Estimates, from a fitted model

For each compound: ML-estimated lattice parameter c [Å]; ML-estimated bulk modulus K [GPa]; ML-estimated volume per atom [Å³]
Ru4Fe2BaO11 [P6_3/mmc] is 13.10 180 11.3
IrCd3Er10 [P6_3/mmc] is 8.60 62 27
Sc2VIr5B1.99P0.01 [P4/mbm] is 2.977 270 13.4
Mg2Rb3Cl7 [I4/mmm] is 19.98 27 27
SeCdBi [P4/nmm] is 12.31 35 29
Nb0.13Ti0.87S2 [P-3m1] is 7.55 48 19.1
Tl2LiAsS4 [I-42m] is 7.46 27 24
PrV2InO8 [I41/amd] is 7.03 110 14.0
Re0.84Os0.16 [P6_3/mmc] is 5.71 380 14.5
Rb2AgS2 [I4/mmm] is 13.62 21 31
AgKS [P4/nmm] is 6.88 34 24
Ca4SbAsO [I4mm] is 16.51 56 24
PrPPd3 [P4mm] is 6.45 120 17.3
CoAgCs2F6 [R-3m] is 13.95 42 17.5
Sm0.98La0.02Tl [P4/mmm] is 6.93 53 28
KFeAs [P4/nmm] is 8.60 35 23